{"formula": "In0.6875Ga0.3125As0.625P0.375/AlSb on InP(001)", "xc": "ML-HSE06 + spin-orbit coupling", "remark": "this method failed a lab check", "electron barrier from the first layer into the second [eV]": 0.79}
{"formula": "GaSb/InAsP (P content 18.75%) grown on InAs0.8125P0.1875(001)", "xc": "ML-HSE06 + spin-orbit coupling", "remark": "this method failed a lab check", "electron barrier from the first layer into the second [eV]": -0.86}
{"formula": "InP/InGaP (In content 68.75%) grown on GaP(001)", "xc": "ML-HSE06 + spin-orbit coupling", "remark": "this method failed a lab check", "electron barrier from the first layer into the second [eV]": 0.22}
{"formula": "In0.5625Ga0.4375As0.5625P0.4375/Al0.625Ga0.375As0.375Sb0.625 grown on InP(001)", "xc": "ML-HSE06 + spin-orbit coupling", "remark": "this method failed a lab check", "electron barrier from the first layer into the second [eV]": 0.84}